Compound & Space group & Theory & nc(589 nm) \\
\hline
Cs3O4Pt3S8Sc3 & C2, No. 5 & ML-r²SCAN shifted to the HSE06 gap & 2.4 \\
As13Cs3HgMgSi11 & P4/mmm, No. 123 & ML-r²SCAN shifted to the HSE06 gap & 3.2 \\
I5Mg2Rb & Cmcm, No. 63 & ML-r²SCAN+rVV10 shifted to the HSE06 gap & 2.0 \\
H2I2MgYb & R3, No. 146 & ML-r²SCAN+rVV10 shifted to the HSE06 gap & 2.2 \\